At the ML-r2SCAN+rVV10 level, Sb (0001) in contact with Ti5Si3 (10−10) (remark: this method failed a lab check) shows an interface separation energy of 1.4 J/m^2.
At the ML-r2SCAN+rVV10 with HSE06 band edges level, a P2_13 ZrOS (100)/Fd-3m Si (100) stack shows a hole barrier from ZrOS into Si of -2.2 eV.
According to ML-r²SCAN, the (1 0 1) surface of BaGa2O2 (I4_1/amd) (from the bulk band edges) has an IP of 2.9 eV.
According to an ML model of a dielectric-dependent hybrid + SOC, the β-(InxGa1−x)2O3 (x = 0.25)/β-Al1.25In0.5Ga0.25O3 interface grown on β-Al0.5In0.5GaO3(010) (remark: this method failed a lab check) has an electron barrier from β-In0.5Ga1.5O3 into β-Al1.25In0.5Ga0.25O3 of 0.8 eV.
At the ML-HSE06 + SOC level, the InxGa1−xAs (x = 0.875)/In0.9375Al0.0625As0.4375Sb0.5625 interface grown on GaSb(001) (remark: this method failed a lab check) shows a hole barrier from In0.875Ga0.125As into In0.9375Al0.0625As0.4375Sb0.5625 of -0.5 eV.
At the ML-HSE06 level, Mn2SnI8 (C2/m) shows a predicted bandgap of 1.5 eV.
According to ML-r²SCAN, TiNiGe (F-43m) (at 300 K) has a κ_lat without phonon-isotope scattering of 31 W/m-K.
At the ML-r²SCAN level, the (-111) surface of NaAg7Al8Se8S8 (P1) shows a surface formation energy of 0.5 J/m^2.